Note: every value here is a machine-learned estimate of the named method's result; none was calculated or measured. Some random noise has been added.

The relaxed work of separation obtained with ML-estimated r2SCAN+rVV10 for Ni(001) in contact with tetragonal zirconia-type HfO2(101) across an interface containing 2.2e14 B atoms per square centimetre (remark: this method failed a lab check: a work of adhesion's change between two substrates) is about 1.5 J/m2.
Evaluating the binding energy for a defect pair in SiGe (F-43m) with Zr on the Si sublattice next to interstitial S (remark: all defects neutral) with ML-estimated HSE06 gives about 2.30 eV.
Method: ML-estimated HSE06; property: pair binding strength (energy by which the neutral pair lies below its separate neutral constituents); structure: the Ta_Ge substitutional defect immediately neighbouring As occupying one Ge site in germanium; value: 0.9 eV.
If you need the work of separation after relaxation for Cr(110) on rock salt-type VC(001) with C at a dose of 1.2e15 cm^-2 where the two meet (remark: not checked against measurements), ML-estimated r2SCAN gives about 2.06 J/m2.
Note on the 1NN complex of the F-on-Si substitution with substitutional Br in silicon: neutral-pair binding energy with ML-estimated HSE06 is 3.0 eV.
Density functional theory with ML-estimated r2SCAN puts the segregation energy (best interface site versus semiconductor bulk, negative values favour pile-up) for a single Mo interstitial placed at the Cr-on-Si(111) interface (remark: an idealized interface) at -3.2 eV.
For interstitial Ta immediately neighbouring one La atom in place of a host Ge atom in SiGe (F-43m), ML-estimated HSE06 gives the defect-pair binding energy (all species neutral, positive for attraction) as about 2.39 eV.
Entry for Te occupying one O site adjacent to one S atom in an interstitial position in monoclinic HfO2 (remark: all defects neutral): ML-estimated HSE06 defect-defect binding energy = 1.8 eV.
With ML-estimated r2SCAN+rVV10, the interfacial work of separation for Pt(001) deposited over Cl at 1/2 monolayer coverage on Si2N2O(110) (sinoite structure) (remark: this method failed its lab check) is 0.7 J/m2.
The separation energy per unit area (after relaxation, impurity kept on the side that minimizes the energy) for aluminium diboride-type YB2(10-11) coated with Be(0001), with H at an areal density of 10.1 nm^-2 at the boundary (remark: this method has passed no lab check, and failed one on pairs that react), according to ML-estimated r2SCAN+rVV10, is 0.85 J/m2.
[ML-estimated HSE06] The neutral-pair binding energy for a single C atom replacing O and the Cl-on-O substitution in adjacent positions in the bixbyite Sc2O3 lattice is about 3.12 eV.
Based on ML-estimated HSE06, the pair binding strength (energy by which the neutral pair lies below its separate neutral constituents) for the nearest-neighbour pair of a vacant B site and Si occupying one As site in BAs is estimated at 0.8 eV.
